ML estimates for materials that may not exist.

ML-r2SCAN+U run on MgNiSn2V3(PO4)6 [P1] finished: effective mass of holes = 17.4 mₑ
ML-r2SCAN+rVV10 run on C₄H₈P₄O₂ [P1̄] finished: effective mass of holes = 2.94 mₑ
ML-r2SCAN+rVV10 run on C₁₆H₁₀Br₁₂ [P1̄] finished: effective mass of holes = 4.4 mₑ
ML-r2SCAN+U+rVV10 run on Ti3Tl4FeBrCl14 [P-31m] finished: effective mass of holes = 6.4 mₑ
ML-r²SCAN run on SrSnB₁₂ [Fm3̄m] finished: effective mass of holes = 0.35 mₑ
ML-r²SCAN run on CsCTeO₆ [C2/c] finished: effective mass of holes = 9.4 mₑ
ML-r²SCAN run on In₂P₃N₇ [C2] finished: effective mass of holes = 1.84 mₑ
ML-r²SCAN run on Rb₂Li₃F₅ [Ibam] finished: effective mass of holes = 5.8 mₑ